Machine-learning estimates, not calculations

Compound; Theory; Remark; Work of separation [J m⁻²]
Fm-3m Yb(100) on Fd-3m HfMo2(100); ML-r2SCAN+rVV10; -; 2.74
PtIn₂ (110) [Fm3̄m] grown on VIr₃ (100) [Pm3̄m]; ML-r2SCAN+rVV10; -; 3.64
Cmcm TiSi2(021) on Pnma MoO3(100); ML-r2SCAN+rVV10; this method failed a lab check: work of separation; 1.72
La(111) on OsB2(110) (ruthenium diboride structure); ML-r2SCAN+rVV10; this method has passed no lab check, and failed one on pairs that react; 3.28
Cu₂GeTe₃ (010) [Imm2] grown on FePt (100) [P4/mmm]; ML-r2SCAN+rVV10; -; 2.1
Zr₂InN (101̄0) [P6₃/mmc] grown on La (111) [Fm3̄m]; ML-r2SCAN+rVV10; -; 1.69
P21/m Ir4Si5(10-1) on P63/mmc C(0001); ML-r2SCAN+rVV10; -; 0.39
Y (0001) deposited on MgWO₄ (010); ML-r2SCAN+rVV10; this method failed a lab check: a work of adhesion's change between two substrates; 2.32
AlP (100) [F4̄3m] grown on MgTe (112̄0) [P6₃mc]; ML-r2SCAN+rVV10; -; 1.07
BaAg₂ (011) [Imma] grown on Ta₂AlC (0001) [P6₃/mmc]; ML-r2SCAN+rVV10; -; 2.1
P63/mmc NiAs(10-11) on P4/mmm NbRu(101); ML-r2SCAN+rVV10; -; 3.52
Ag₂GeS₃ (010) [Cmc2₁] grown on ZnO (0001)B [P6₃mc]; ML-r2SCAN+rVV10; -; 1.12